crystal, space group, method, work function [eV]
monoclinic HgCaSr3 (11-2) surface, Cm, ML-r²SCAN, 2.7
tetragonal InSiTe2 (201) surface, P4/mmm, ML-r²SCAN, 4.3
monoclinic AgTa6 (13-2) surface, C2/c, ML-r²SCAN, 4.5
tetragonal PtCo2Ti3 (201) surface, P4/mmm, ML-r²SCAN, 3.9